Values estimated by a neural network for real and hypothetical materials:

Ti6MoCo5 (P4/mmm), (310) surface by ML-RPBE -> ΔE_ads(OH) at the RPBE level -1.83 eV
Ge3S2Te(11-20) slab (P3m1) by an ML model of the study of adsorption in HSE06+D4 (starting from r²SCAN+rVV10's structures) -> adsorption energy ΔE_O calculated with HSE06+D4 0.96 eV
AuCoIn6(100) slab (Pmn21) by ML-RPBE -> RPBE adsorption energy of H 0.06 eV
MgRhYZn3(211) slab (Pmma) by ML-RPBE -> RPBE adsorption energy of O -1.64 eV
AcHgLa2(102) slab (P4/mmm) by ML-r²SCAN -> r2SCAN-calculated adsorption energy E_ads for H2O -0.83 eV
O6PtSr2Ti(001) slab (P21/c) by ML-RPBE -> RPBE adsorption energy of H -0.57 eV
MgWAg2 (P2/m), (100) surface by ML-r²SCAN -> r2SCAN-calculated adsorption energy E_ads for NH3 -0.74 eV
Fe4Co4N (I4/mmm), (116) surface by an ML model of the study of adsorption in HSE06+D4 (starting from r²SCAN's structures) -> adsorption energy ΔE_H calculated with HSE06+D4 -0.88 eV